{"compound": "C22F16MnN14S2", "space_group": "P-1, no. 2", "method": "ML-HSE06", "predicted VBM–CBM gap [eV]": 2.91}